Q: What does ML-r2SCAN with spin–orbit coupling give for KGe2As3Pb16O28 in #11?
A: The SOC-induced spin-splitting parameter α (conduction band) is 0.000 eV Å.

Q: What does ML-r2SCAN with spin–orbit coupling give for Tl3Y3HfTe8 in #166?
A: The SOC-induced spin-splitting parameter α (conduction band) is 0.000 eV Å.

Task: estimate the ML-r2SCAN with spin–orbit coupling result for O8H8Cd2N16 in #14.
Answer: SOC-induced spin-splitting parameter α (conduction band) 0.000 eV Å

Task: estimate the ML-r2SCAN with spin–orbit coupling result for C3H5CuIN3S in #14.
Answer: SOC-induced spin-splitting parameter α (conduction band) 0.000 eV Å

Q: What does ML-r2SCAN with spin–orbit coupling give for NaK2VSe4 in #111?
A: The SOC-induced spin-splitting parameter α (conduction band) is 0.062 eV Å.

Task: estimate the ML-r2SCAN with spin–orbit coupling result for Ba3Os2O10 in #12.
Answer: SOC-induced spin-splitting parameter α (conduction band) 0.000 eV Å

Task: estimate the ML-r2SCAN with spin–orbit coupling result for BaGaF5 in #2.
Answer: SOC-induced spin-splitting parameter α (conduction band) 0.000 eV Å

Task: estimate the ML-r2SCAN with spin–orbit coupling result for LiAgMgBr4 in #74.
Answer: SOC-induced spin-splitting parameter α (conduction band) 0.000 eV Å

Q: What does ML-r2SCAN with spin–orbit coupling give for La2CdO2Se2 in #137?
A: The SOC-induced spin-splitting parameter α (conduction band) is 0.000 eV Å.

Task: estimate the ML-r2SCAN with spin–orbit coupling result for Ra2SeO in #166.
Answer: SOC-induced spin-splitting parameter α (conduction band) 0.000 eV Å

Task: estimate the ML-r2SCAN with spin–orbit coupling result for C10H10FNO4 in P21/m.
Answer: SOC-induced spin-splitting parameter α (conduction band) 0.000 eV Å

Q: What does ML-r2SCAN with spin–orbit coupling give for Tl2Mg3Cl8 in C2/m?
A: The SOC-induced spin-splitting parameter α (conduction band) is 0.000 eV Å.

Task: estimate the ML-r2SCAN with spin–orbit coupling result for K2Sm2Ga6Te8Se3 in #126.
Answer: SOC-induced spin-splitting parameter α (conduction band) 0.000 eV Å

Q: What does ML-r2SCAN with spin–orbit coupling give for Sr3Si8SnO20 in #2?
A: The SOC-induced spin-splitting parameter α (conduction band) is 0.000 eV Å.

Task: estimate the ML-r2SCAN with spin–orbit coupling result for RbKTe5 in #8.
Answer: SOC-induced spin-splitting parameter α (conduction band) 0.232 eV Å

Q: What does ML-r2SCAN with spin–orbit coupling give for MgAl2SO6 in #15?
A: The SOC-induced spin-splitting parameter α (conduction band) is 0.000 eV Å.